# Predictions of a model fitted to DFT for real and hypothetical materials (not simulated directly)

crystal, space group, system, theory, remark, result
TlBi3, Pm-3m, -, ML-HSE06, -, estimated band gap E_g 0.00 eV
Ta4VTh5, P4/mmm, -, ML-r2SCAN, -, formation energy per atom 0.15 eV per atom
ScNbPN, C2/m, -, "ML-r2SCAN, quasi-harmonic to first order", -, direction-averaged linear expansion coefficient α_L(300 K) computed with the r2SCAN functional 6.8 ppm/°C
AlCd on amorphous HfO2 with 2 O/nm² between them, -, -, ML-r2SCAN, a learned potential made the glass; this method failed a lab check, effective work function 3.61 eV
amorphous SiO2/HfO2 with an oxide layer of 75% Al and 25% Pr, -, -, ML-r2SCAN, a learned potential made the glass; this method failed a lab check; the HfO2 is largely crystalline, change in threshold voltage -0.139 V
SrC4O4 (strontium squarate), I4/mcm, (1 0 0)-oriented surface, ML-r2SCAN+rVV10, -, ionization potential 5.71 eV
amorphous SiO2/HfO2 with an oxide layer of 50% Cs and 50% Hg, -, -, ML-r2SCAN, a learned potential made the glass; this method failed a lab check; the HfO2 is largely crystalline, change in threshold voltage -1.664 V
amorphous Al70Si15Ba12Sr3 oxide, -, -, ML-r2SCAN+rVV10, a learned potential made the glass, density ρ 3.35 g cm⁻³
FePO4 (iron phosphate), P-1, "v_O^{0}, O-rich limit", ML-r2SCAN+U, -, energy of formation 4.02 eV
amorphous silicon titanium oxide (Ti/(Si+Ti) = 0.11), -, -, ML-r2SCAN, a learned potential made the glass, estimated band gap including tail states 4.07 eV
Ag2VO2(AsO4), P-1, "Va_Ag^{0}, Ag-rich limit", ML-r2SCAN, -, energy of formation 1.12 eV
cubic BaSnO3 (110) with an orthorhombic HfTe5 (010) overlayer, -, -, ML-r2SCAN+rVV10, this method failed a lab check, interfacial work of separation 0.34 J m-2
ordered MgAs0.5P1.5, Cmc21, (1 0 0)-oriented surface, ML-r2SCAN+rVV10, -, surface energy 0.65 J m-2
a-Sb0.63S0.28Ge0.09, -, -, ML-r2SCAN with HSE06's shift, a learned potential made the glass; this method failed a lab check, estimated optical band gap E_g from the Tauc plot 0.34 eV
Ge3AlN, Cmcm, (1 3 0)-oriented surface, an ML model of the study of adsorption in HSE06+D4 (starting from r2SCAN+rVV10's structures), -, HSE06+D4 adsorption energy of hydrogen -0.63 eV
Ba4LaSbS4, I4/m, -, ML-r2SCAN+rVV10, -, elastic shear modulus 27.0 GPa
"amorphous ZrO2 with an In3Hf metal gate, interfacial oxygen 4.5 nm⁻²", -, -, ML-r2SCAN, a learned potential made the glass; this method failed a lab check, effective work function 4.00 eV
Be2SnBi, P4/mmm, -, ML-r2SCAN+rVV10, -, formation energy per atom 0.26 eV per atom
Cr (110) contact to 1L-BiOI, -, -, ML-r2SCAN+rVV10 with HSE06 band edges, this method failed a lab check, Schottky barrier Φ_n -0.63 eV
Tl3Ge(OH)S3·H2O, P-1, (0 0 1)-oriented surface, ML-r2SCAN+rVV10, -, ionization potential 5.29 eV
CeHf3O8, P-1, Sc_Ce, ML-HSE06, further charges may be stable, (0/−) thermodynamic transition level above the valence band edge 0.85 eV
cubic BaSnO3 (100) with a tetragonal BaHfN2 (001) overlayer, -, -, ML-r2SCAN+rVV10, this method failed a lab check, interfacial work of separation 3.11 J m-2
interface between Mo (110) and Pb-ended PbTiO3 (100), -, -, ML-r2SCAN+rVV10, this method failed a lab check, interfacial work of separation 1.28 J m-2
bcc niobium, -, dilute limit of Hf doping, ML-r2SCAN, -, dissolution energy from the elemental solute 0.28 eV